Machine-learning estimates, not calculations

At the ML-predicted r2SCAN level, vacancy-mediated Nb diffusion in Ge (Fd-3m) (diamond-cubic, on Ge's site, paired with a vacancy of Ge, charge +2) shows a rate-limiting migration barrier of 1.66 eV.

According to estimated HSE06, the nearest-neighbour configuration of Al substituting for C and interstitial F in diamond (C) has a binding energy (positive if they attract) (between neutral defects) of 3.03 eV.

At the ML-HSE06 level, Sb on the Ga sublattice next to F substituting for O in β-Ga2O3 shows a fixed-charge binding energy for F_O(+1) + Sb_Ga(0) → F_O–Sb_Ga(+1) of 0.44 eV.

At the ML-HSE06 level, P on Zn's site next to interstitial Fe in zinc-blende ZnSe (F-43m) shows a binding energy (positive if they attract) (Fermi level at the valence band's top) of -0.48 eV.

According to surrogate HSE06, Lu substituting for Ge in the first coordination shell of substitutional Ag on the Ge site in quartz-type GeO2 (remark: shallow levels aren't counted) has a -2/-3 charge-state transition energy above the VBM of 4.02 eV.

According to ML-HSE06, a nearest-neighbor pair of an O atom at an interstitial site and Ba on the Ga site in crystalline InGaZnO4, with Ga and Zn ordered in rows has an energy released by the reaction Ba_Ga(-1) + O_i(-2) → Ba_Ga–O_i(-3) of -0.03 eV.

At the ML-estimated r2SCAN level, vacancy-mediated Hf_Si (V_Si partner) [0] in SiC (F-43m) (3C) shows a migration energy of 4.97 eV.

At the estimated HSE06 level, the first-neighbour pair formed by Mo substituting for Si and O at a site normally held by N in orthorhombic Si2N2O shows a fixed-charge binding energy (q = 0) of 2.06 eV.

According to ML-predicted r2SCAN, substitutional Ag on the Ir sublattice diffusing with a Ir vacancy in Ir (Fm-3m) (fcc) has a migration barrier of 2.45 eV.

According to ML-HSE06, the H_i defect with a single Ti atom replacing Hf as its nearest neighbour in monoclinic HfO2 (P21/c) has a binding energy of the complex formed via Ti_Hf(-2) + H_i(-1) → Ti_Hf–H_i(-3) of -0.36 eV.

According to estimated HSE06, Cu on Al's site next to interstitial C in alpha-Al2O3 (remark: shallow levels aren't counted) has a transition level above valence band (+3/+2) of 2.08 eV.

According to ML-predicted HSE06, the Ga_W-Mo_W complex in 2H-WS2 (remark: shallow levels aren't counted) has a thermodynamic charge transition level (0/-1) from the valence band of 0.17 eV.

According to ML-predicted r2SCAN, the interstitial C atom [+2] in In2O3 (Ia-3) (bixbyite) has a migration barrier of 1.58 eV.

At the estimated r2SCAN level, mobile interstitial Zr with charge +2 in AlAs (F-43m) (zinc-blende) shows an activation energy for migration of 1.83 eV.

At the surrogate HSE06 level, the Cu_i-F_i pair in alpha-quartz SiO2 shows a binding energy (positive if they attract) (Cu_i(+1) + F_i(0) → Cu_i–F_i(+1)) of 1.93 eV.

At the ML-predicted HSE06 level, the 1NN complex of substitutional Si on the In site with one Ti atom in place of a host In atom in zinc-blende InP shows a Fermi-level-dependent binding energy at the valence band's top of -0.29 eV.

According to estimated HSE06, Zn in interstitial configuration carrying total charge 0 in ZrO2 (P21/c) (monoclinic) has a rate-limiting migration barrier of 2.2 eV.

At the ML-estimated HSE06 level, indium replacing a gallium atom paired with substitutional sodium on the gallium sublattice in wurtzite GaN (P63mc) shows a binding energy for all-neutral constituents of 0.04 eV.

At the surrogate HSE06 level, a nearest-neighbor pair of Zn at a Be site and N replacing an O atom in bromellite (BeO) (remark: shallow levels aren't counted) shows a depth of the +2/+1 level below the CBM of 8.86 eV.

At the surrogate HSE06 level, Ca at a Ga site next to O in place of one As atom in cubic GaAs shows a binding energy (Fermi level at mid-gap) of 1.57 eV.

At the ML-estimated r2SCAN level, Zn migration by the vacancy mechanism in ZrN (Fm-3m) (rock-salt, on N's site, paired with a vacancy of N) shows a migration barrier of 3.7 eV.

According to ML-HSE06, Cl at an interstitial site with a single C atom replacing O as its nearest neighbour in rutile SnO2 (remark: shallow levels aren't counted) has a +1/0 transition level relative to the CBM (downward) of 0.46 eV.

At the ML-HSE06 level, Al replacing a Cu atom next to substitutional N on the O sublattice in cuprite Cu2O (remark: shallow levels aren't counted) shows a transition level above valence band (+1/-1) of 1.9 eV.

According to ML-predicted HSE06, the O interstitial paired with substitutional Pt on the Si site at nearest-neighbour distance in SiGe, ordered as zinc blende (the real alloy is random) has a fixed-charge binding energy (q = +1) of 0.26 eV.

At the ML-estimated HSE06 level, Hf migration by the vacancy mechanism in BAs (F-43m) (zinc-blende, on B's site, paired with a vacancy of B, charge -2) shows a migration enthalpy of 3.85 eV.

According to ML-predicted HSE06, indium on the titanium site paired with a titanium interstitial in rutile TiO2 has a binding energy of the 0 complex of 0.28 eV.

According to estimated HSE06, the O_Se substitutional defect as a nearest neighbour of Si at a site normally held by Se in 2H-WSe2 (P63/mmc) (remark: shallow levels aren't counted) has a thermodynamic -1/-2 level above the valence band of 1.12 eV.

At the ML-estimated HSE06 level, the Fe_Si substitutional defect immediately neighbouring a single C atom replacing Si in β-Si3N4 shows an energy lowering upon pairing, C_Si(0) + Fe_Si(-1) → C_Si–Fe_Si(-1) of 0.48 eV.

According to ML-HSE06, the As_N substitutional defect as a nearest neighbour of Fe at a site normally held by Al in wurtzite AlN has a reaction energy gain for As_N(0) + Fe_Al(-1) → As_N–Fe_Al(-1) of 0.52 eV.

According to ML-predicted HSE06, C in place of one O atom next to Hf on the Ti site in tetragonal SrTiO3 (I4/mcm) has a binding energy associated with C_O(0) + Hf_Ti(0) → C_O–Hf_Ti(0) of -0.15 eV.

At the surrogate HSE06 level, an interstitial Si atom as a nearest neighbour of Ag occupying one Si site in silicon (remark: shallow levels aren't counted) shows an energy of the 0/-1 transition above the valence band top of 1.04 eV.

At the ML-HSE06 level, the nearest-neighbour pair of one Cl atom in place of a host O atom and the Ge-on-La substitution in hexagonal La2O3 (P-3m1) shows a binding energy (positive if they attract) (Cl_O(+1) + Ge_La(-1) → Cl_O–Ge_La(0)) of 0.96 eV.